Surrogate-model predictions (not calculations).

## O6Sm2Sr3 [I4/mmm], O monovacancy (V_O)
ML-DD-RSH-CAM results
remark: further charges may be stable; 4f levels left out
(+1/0) charge transition level above the VBM: 4.66 eV